This document contains no calculations or measurements, only machine-learned estimates of what each named method would give. Some random noise has been added.

The ML-estimated DFT (r2SCAN) prediction for the relaxed separation work of the Pt(001)/Si2N2O(110) junction incorporating H at an areal density of 6.9 nm^-2 (remark: not checked against measurements) is 1.2 J m-2.
Checked the ML-estimated hybrid DFT (HSE06) binding energy (positive if they attract) (between neutral defects) for the Al-Zr pair (Al_{i}–Zr_{i}) in diamond (C) and got 4.8 eV.
Here the segregation energy per dopant atom for B at a site normally held by Si at the interface of Si(111) with an overlayer of IrGe (MnP type) (remark: an idealized interface) is given by ML-estimated DFT (r2SCAN) as 0.2 eV.
Question: For a B atom occupying a Ge lattice site neighboring a Na atom occupying a Ge lattice site in zinc-blende SiGe (atomically ordered alloy), what is the E$_{bind}$ (neutral pair from neutral constituents, positive means attraction) in ML-estimated hybrid DFT (HSE06)? Answer: 0.8 eV.
Going by ML-estimated DFT (r2SCAN), the segregation energy (minimum dopant energy over interface sites minus its energy within the semiconductor) for the Cu interstitial sitting between the Pt2Si film and the Si(111) surface (remark: an idealized interface) should be about -1.5 eV.
Within the ML-estimated DFT (r2SCAN) approximation, the energy of segregation (dopant at the optimal interface site minus dopant in the semiconductor) for interstitial Zn where YRh2 meets SiGe(100) (remark: an idealized interface) takes the value -2.3 eV.
According to ML-estimated hybrid DFT (HSE06), the pair binding energy for neutral pair from neutral constituents (positive if bound) for the Te–C complex (Te_O–C_O) in cubic yttrium sesquioxide (Ia-3, No. 206) equals about 1.22 eV.
System: Bi on Ge's site next to interstitial Cl in diamond-cubic Ge (Fd-3m); functional: ML-estimated hybrid DFT (HSE06); binding energy of the complex for neutral pair from neutral constituents (isolated defects minus complex): 0.4 eV.
For the dopant segregation energy (best interface site relative to the semiconductor interior, negative if the interface is preferred) of the Cr_i defect at the interface that Si(111) forms with CaAl2 (relaxed from COD 1010450) (remark: an idealized interface), ML-estimated DFT (r2SCAN) yields -1.14 eV.
Q: What is the ML-estimated r²SCAN+rVV10 relaxed separation energy per unit area for TiN(001) on YTaO4(010) with 3.7 atoms/nm² of H trapped beneath the film (remark: this method failed a lab check: a work of adhesion's change between two substrates)? A: 0.53 J m-2.
